compound, symmetry, system, method, remark, result
SrVO₂(SeO₃)F, Pbca, Fe_{V} center, ML-r2SCAN with HSE06 band edges, further charges may be stable, E(0/-) - E_VBM 2.6 eV
PdPb₂, I4/mcm, "single Pd ↔ Pb site swap, charge: 0", ML-r2SCAN, -, energy cost of swapping two nearby atoms 1.6 eV
Cr₂GeVSe₆, R3, -, ML-r2SCAN, -, bare plasma frequency ωpl 0.8 eV
"melt-quenched amorphous TiScON (24 at.% Ti, 17.4 at.% Sc, 27.5 at.% O and 31.1 at.% N)", -, -, ML-r2SCAN+rVV10, a learned potential made the glass, elastic modulus 155 GPa
Pd5In3 on GaAs(001), -, -, ML-r2SCAN, -, interface energy E_int 0.8 J/m^2
junction between Y₀.₅Bi₀.₅Al₀.₇₅Sc₀.₂₅O₃ and KTa₀.₂₅Sb₀.₇₅O₃ on SrZr₀.₇₅Sn₀.₂₅O₃(001), -, -, an ML model of a dielectric-dependent hybrid + SOC, this method failed a lab check, barrier height for holes going from Y₀.₅Bi₀.₅Al₀.₇₅Sc₀.₂₅O₃ to KTa₀.₂₅Sb₀.₇₅O₃ 0.9 eV
amorphous Sb34Ga13Te48Se5, -, -, ML-r2SCAN+rVV10, a learned potential made the glass, density 5.7 g/cm3
AgMg(110) bonded to potassium tantalate (110), -, -, ML-r2SCAN+rVV10 with HSE06 band edges, -, n-SBH -0.5 eV
SrAl2O4, P21, (111) surface, ML-r2SCAN, -, E_surf 1.4 J/m^2
nickel(111) bonded to ceria(110), -, -, ML-r2SCAN+rVV10 with HSE06 band edges, -, n-SBH 0.9 eV
melt-quenched amorphous lanthanum silicon oxide (Si/(La+Si) = 0.46), -, -, ML-r2SCAN+rVV10, a learned potential made the glass, E_form -3.5 eV/atom
Ge₃MoN₄ (112̄6) surface, R3m, -, an ML model of the study of adsorption in HSE06 (starting from r2SCAN's structures), -, E_ads(H) from HSE06 -1.0 eV
NdMnAl₂, I4̄2d, -, ML-r2SCAN, 4f levels left out, predicted bandgap 0.0 eV
Pd, P63/mmc, dilute Se solute, ML-r2SCAN, -, ΔH_sol (elemental solute reference) -0.1 eV
LaInO3/Sr0.5Pb0.5Sn0.25Ti0.75O3 on KTaO3(001), -, -, an ML model of a dielectric-dependent hybrid + SOC, this method failed a lab check, barrier height for holes going from LaInO₃ to Sr₀.₅Pb₀.₅Sn₀.₂₅Ti₀.₇₅O₃ -0.5 eV
MgMnAl₂GeTe₃, Pmc2₁, -, "ML-HSE06 with spin-orbit coupling where it matters, averaged at 300 K, over all directions", -, direction-averaged hole mass from HSE06 0.7 m₀